Rough figures, taken from calculations and perturbed at random

With approximate HSE06, we obtain for a nearest-neighbor pair of a Ta_Hf substitution and S in place of one O atom in baddeleyite-type HfO2 (remark: a level of S_O–Ta_Hf may be missing) a transition level above valence band (+1/0) of 4.18 eV.
With approximate HSE06, we obtain for a N_C substitution beside B on the C site in 3C-SiC a binding energy (positive if they attract) (Fermi level at the conduction band's bottom) of -0.03 eV.